Estimates for ideal, clean interfaces

| formula | method | work of separation [J/m²] |
|---|---|---|
| Fm-3m GeTe(100) on F-43m ZnTe(100) | ML-estimated r2SCAN+rVV10 | 0.62 |
| tetragonal Gd2BiO2 (001) covered by cubic V (110) | ML-estimated r2SCAN+rVV10 | 2.97 |